Q: What does ML-r2SCAN give for Mg<sub>3</sub>Ti<sub>2</sub>O<sub>7</sub> (space group Pbcn) (remark: without LO-TO splitting)?
A: The maximum zone-center phonon frequency (no LO-TO splitting) is 798 1/cm.

Q: What does ML-r2SCAN give for Sr<sub>4</sub>GeO<sub>6</sub> (space group R-3c) (remark: without LO-TO splitting)?
A: The maximum zone-center phonon frequency (no LO-TO splitting) is 585 1/cm.

Q: What does ML-r²SCAN+rVV10 give for C20H22Cl2N2O6PdS2 (space group P-1) (remark: without LO-TO splitting)?
A: The maximum zone-center phonon frequency (no LO-TO splitting) is 3293 1/cm.

Q: What does ML-r²SCAN+U give for NiSi2O2(AsO4)2 (space group P21/c) (remark: without LO-TO splitting)?
A: The maximum zone-center phonon frequency (no LO-TO splitting) is 1138 1/cm.

Task: estimate the ML-r2SCAN result for Hf<sub>4</sub>Sc<sub>2</sub>Se<sub>7</sub> (space group P-6) (remark: without LO-TO splitting).
Answer: maximum zone-center phonon frequency (no LO-TO splitting) 269 1/cm

Q: What does ML-r²SCAN0 give for Ba(IO<sub>3</sub>)<sub>2</sub>·H<sub>2</sub>O (space group P2<sub>1</sub>/c) (remark: without LO-TO splitting)?
A: The maximum zone-center phonon frequency (no LO-TO splitting) is 3706 1/cm.

Task: estimate the ML-r2SCAN result for Hf<sub>2</sub>Co (space group Fd-3m) (remark: without LO-TO splitting).
Answer: maximum zone-center phonon frequency (no LO-TO splitting) 219 1/cm

Task: estimate the ML-PBE0 result for Rb<sub>2</sub>ErAlO<sub>4</sub> (space group I-4) (remark: without LO-TO splitting).
Answer: maximum zone-center phonon frequency (no LO-TO splitting) 819 1/cm

Q: What does ML-r²SCAN+rVV10 give for CuScSnS<sub>3</sub> (space group Cmc2<sub>1</sub>) (remark: without LO-TO splitting)?
A: The maximum zone-center phonon frequency (no LO-TO splitting) is 337 1/cm.

Q: What does ML-r2SCAN give for La<sub>3</sub>Ge<sub>3</sub>Si<sub>2</sub> (space group Cmcm) (remark: without LO-TO splitting)?
A: The maximum zone-center phonon frequency (no LO-TO splitting) is 352 1/cm.

Task: estimate the ML-r2SCAN result for YRuP (space group P-62m) (remark: without LO-TO splitting).
Answer: maximum zone-center phonon frequency (no LO-TO splitting) 334 1/cm

Q: What does ML-r2SCAN give for La<sub>2</sub>ZrO<sub>5</sub> (space group C2/c) (remark: without LO-TO splitting)?
A: The maximum zone-center phonon frequency (no LO-TO splitting) is 694 1/cm.

Q: What does ML-r2SCAN give for NaLu<sub>4</sub>Ge<sub>6</sub>BO<sub>20</sub> (space group C2/c) (remark: without LO-TO splitting)?
A: The maximum zone-center phonon frequency (no LO-TO splitting) is 1034 1/cm.

Task: estimate the ML-r2SCAN result for Ra<sub>2</sub>ZrSnO<sub>6</sub> (space group Fm-3m) (remark: without LO-TO splitting).
Answer: maximum zone-center phonon frequency (no LO-TO splitting) 740 1/cm

Task: estimate the ML-r²SCAN+U result for MnTaO<sub>3</sub>F (space group P-1) (remark: without LO-TO splitting).
Answer: maximum zone-center phonon frequency (no LO-TO splitting) 903 1/cm

Task: estimate the ML-r2SCAN result for Fe13Ir3 (space group P4/mmm) (remark: without LO-TO splitting).
Answer: maximum zone-center phonon frequency (no LO-TO splitting) 308 1/cm

Task: estimate the ML-r²SCAN+D4 result for Ca<sub>4</sub>PI<sub>5</sub> (space group C2/m) (remark: without LO-TO splitting).
Answer: maximum zone-center phonon frequency (no LO-TO splitting) 272 1/cm

Q: What does ML-r²SCAN+U give for Ca<sub>4</sub>Cu<sub>2</sub>O<sub>7</sub> (space group P2<sub>1</sub>/c) (remark: without LO-TO splitting)?
A: The maximum zone-center phonon frequency (no LO-TO splitting) is 665 1/cm.

Task: estimate the ML-r²SCAN+rVV10 result for ScAlH6N2F6 (space group R3) (remark: without LO-TO splitting).
Answer: maximum zone-center phonon frequency (no LO-TO splitting) 3481 1/cm

Q: What does ML-r²SCAN+rVV10 give for PGa<sub>2</sub> (space group P2<sub>1</sub>/m) (remark: without LO-TO splitting)?
A: The maximum zone-center phonon frequency (no LO-TO splitting) is 352 1/cm.

Task: estimate the ML-r²SCAN+rVV10 result for ZnP<sub>2</sub>O<sub>6</sub> (space group C2/c) (remark: without LO-TO splitting).
Answer: maximum zone-center phonon frequency (no LO-TO splitting) 1279 1/cm

Q: What does ML-r2SCAN give for H<sub>36</sub>C<sub>30</sub>SN<sub>6</sub>O<sub>2</sub> (space group C2/m) (remark: without LO-TO splitting)?
A: The maximum zone-center phonon frequency (no LO-TO splitting) is 3415 1/cm.

Q: What does ML-r2SCAN give for Al5As3Se3 (space group Pmm2) (remark: without LO-TO splitting)?
A: The maximum zone-center phonon frequency (no LO-TO splitting) is 428 1/cm.

Task: estimate the ML-r²SCAN+U result for Sr<sub>2</sub>CaCo<sub>2</sub>NiRu<sub>3</sub>O<sub>18</sub> (space group P-1) (remark: without LO-TO splitting).
Answer: maximum zone-center phonon frequency (no LO-TO splitting) 824 1/cm

Q: What does ML-r²SCAN0 give for Ba<sub>3</sub>CaRhO<sub>6</sub> (space group R-3c) (remark: without LO-TO splitting)?
A: The maximum zone-center phonon frequency (no LO-TO splitting) is 580 1/cm.

Task: estimate the ML-r²SCAN+rVV10 result for ZrSb<sub>4</sub>O<sub>8</sub> (space group P-4b2) (remark: without LO-TO splitting).
Answer: maximum zone-center phonon frequency (no LO-TO splitting) 778 1/cm

Q: What does ML-r2SCAN give for Cs<sub>3</sub>PO<sub>4</sub> (space group P2/c) (remark: without LO-TO splitting)?
A: The maximum zone-center phonon frequency (no LO-TO splitting) is 1020 1/cm.

Q: What does ML-r²SCAN+rVV10 give for Co(OH<sub>4</sub>N<sub>2</sub>S)<sub>2</sub>(SON)<sub>2</sub> (space group P-1) (remark: without LO-TO splitting)?
A: The maximum zone-center phonon frequency (no LO-TO splitting) is 3664 1/cm.

Task: estimate the ML-HSE06 result for K<sub>2</sub>Hf<sub>3</sub>O<sub>6</sub>(O<sub>2</sub>) (space group Cmcm) (remark: without LO-TO splitting).
Answer: maximum zone-center phonon frequency (no LO-TO splitting) 966 1/cm

Q: What does ML-r2SCAN give for YMgOSe<sub>2</sub> (space group C2/m) (remark: without LO-TO splitting)?
A: The maximum zone-center phonon frequency (no LO-TO splitting) is 515 1/cm.

Q: What does ML-r2SCAN give for Tb<sub>3</sub>InGeTe<sub>8</sub>Au<sub>4</sub> (space group P-42<sub>1</sub>c) (remark: without LO-TO splitting)?
A: The maximum zone-center phonon frequency (no LO-TO splitting) is 184 1/cm.

Q: What does ML-PBE0 give for ordered Sr<sub>2</sub>Zr<sub>0.75</sub>Ti<sub>0.25</sub>GeO<sub>6</sub> (space group Pm-3m) (remark: without LO-TO splitting)?
A: The maximum zone-center phonon frequency (no LO-TO splitting) is 851 1/cm.